A fitted model's guesses:

ML-r2SCAN+rVV10 with HSE06 band edges run on rock-salt KI(100)/hexagonal MoTe2(0001) heterojunction finished: valence band offset ΔEv (positive if lower in the substrate) = -1.0 eV
ML-r2SCAN+rVV10 run on orthorhombic SrCaSn(101)/mullite-type Bi2Al4O9(100) (remark: this method failed a lab check) finished: separation work = 2.2 J/m²
ML-HSE06+D3 run on FrLaS2 (space group No. 166) finished: heat of formation = -2.1 eV atom⁻¹
ML-DFT-r2SCAN run on Sr3MnGa12Bi2Te25 (space group Pc) finished: estimated band gap = 1.1 eV
ML-HSE06, on the structure from r2SCAN+U run on CaSrCrAsO6 (space group Pc) finished: high-frequency dielectric constant ε∞ = 4.3
ML-DFT-PBEsol run on Ta2Ni (space group No. 140) finished: shear modulus of elasticity = 94 GPa
ML-r2SCAN+rVV10 run on CdBiS2Br (space group No. 12), at 300 K finished: monoisotopic lattice thermal conductivity = 1.0 W/(m·K)
an ML model of a dielectric-dependent hybrid+SOC run on SrHf0.25Ti0.75O3/Ca0.5Pb0.5SnO3 on CaZrO3(001) (remark: this method failed a lab check) finished: valence band offset ΔEv (positive if lower in the second layer) = -0.6 eV